Predictions of a model fitted to DFT for real and hypothetical materials:

ML-r²SCAN+rVV10 with HSE06 band edges run on ZnAs₂ (100) covered by V₂AlC (0001) (remark: this method failed a lab check) finished: electron barrier = 0.5 eV
ML-r²SCAN+rVV10 with HSE06 band edges run on Dy₂O₃ (110) covered by hexagonal YSi₂ (10-10) (remark: this method failed a lab check; 4f levels left out) finished: electron barrier = 1.5 eV
ML-r²SCAN+rVV10 with HSE06 band edges run on Fm-3m Pb(110) on Pnma MoO3(100) (remark: this method failed a lab check) finished: electron barrier = 0.3 eV
ML-r²SCAN+rVV10 with HSE06 band edges run on Sr₃Ti₂O₇ (001) covered by TiB₂ (10-12) (remark: this method failed a lab check) finished: electron barrier = 0.0 eV
ML-r²SCAN+rVV10 with HSE06 band edges run on BaHI (001) covered by Pd (110) (remark: this method failed a lab check) finished: electron barrier = 1.7 eV
ML-r²SCAN+rVV10 with HSE06 band edges run on RbSmSe₂ (10-14) covered by LiTl (111), coincidence cell 2 (remark: this method failed a lab check; 4f levels left out) finished: electron barrier = 0.4 eV
ML-r²SCAN+rVV10 with HSE06 band edges run on Fm-3m Au(111) on P4/nmm WO3(001) (remark: this method failed a lab check) finished: electron barrier = -0.4 eV
ML-r²SCAN+rVV10 with HSE06 band edges run on Ba₂NF (0001) covered by TiAl₃ (001) (remark: this method failed a lab check) finished: electron barrier = 1.1 eV